{"formula": "K4Li3Tl2Ga3F18", "sg": "Immm", "xc": "ML-DFT-HSE06", "estimated band gap [eV]": 6.47}
{"formula": "BiMgO(NbO4)", "sg": "P-1", "case": "(01-1) surface, from the bulk band edges", "xc": "ML-DFT-HSE06", "ionization energy [eV]": 7.65}
{"formula": "Pd3B on diamond(001)", "xc": "ML-r2SCAN with HSE06 band edges", "remark": "this method failed a lab check", "electron barrier [eV]": 4.39}
{"formula": "TmSbSi2Te6", "sg": "P312", "xc": "ML-r2SCAN+rVV10", "remark": "4f levels left out", "estimated band gap [eV]": 1.32}
{"formula": "MgCd2MnTe4", "sg": "Pmm2", "case": "(100) surface, from the bulk band edges", "xc": "ML-DFT-HSE06", "ionization energy [eV]": 6.01}
{"formula": "2L-SrI2 (SG 166)", "xc": "ML-r2SCAN+rVV10", "remark": "this method failed a lab check", "work of separation [J/m²]": 0.180}
{"formula": "Ti6Sn2Te", "sg": "P4/nbm", "xc": "ML-DFT-r2SCAN", "energy of formation [eV/atom]": -0.39}
{"formula": "LiBaInS3", "sg": "Imm2", "case": "Li vacancy (V_Li)", "xc": "ML-DD-RSH-CAM", "remark": "further charges may be stable", "transition level above valence band (+1/0) [eV]": 0.63}
{"formula": "Mo(110) on LiGaO2(010) (β-NaFeO2 structure)", "xc": "ML-r2SCAN+rVV10 with HSE06 band edges", "electron barrier [eV]": 1.04}
{"formula": "SnInZnOx glass (Sn:In:Zn = 51:28:21)", "xc": "ML-DFT-r2SCAN", "remark": "a learned potential made the glass", "static dielectric constant": 15.2}
{"formula": "ZrH2(101)/HfS2(0001) stack", "xc": "ML-r2SCAN+rVV10 with HSE06 band edges", "remark": "this method failed a lab check", "electron barrier [eV]": 0.23}
{"formula": "orthorhombic BaTiO3(100)/NaErS2(10-14) heterojunction", "xc": "ML-r2SCAN+rVV10 with HSE06 band edges", "remark": "4f levels left out", "valence offset (film less substrate) [eV]": -1.99}